Estimates, from a fitted model

For each compound: ML-estimated mean atomic volume [Å³]; ML-estimated bulk modulus [GPa]; ML-estimated Debye temperature [K]; ML-estimated highest phonon frequency [cm⁻¹]; ML-estimated enthalpy of formation [eV per atom]
K2TaC2S5O4: 20.5 18 226 1447 -1.31
DyP2AuSe6: 24.8 33 169 470 -0.64
CuC2S2N2ClF4: 16.36 12 206 1837 -0.58
Sn0.99Hf0.01O2: 11.85 210 553 787 -2.02
Zn7FeSi4O12F8: 11.41 120 480 980 -2.64
K2WO3: 17.01 52 284 765 -2.01
LaHO2: 13.00 78 341 2568 -2.81
MnPdSn: 19.46 80 227 195 -0.41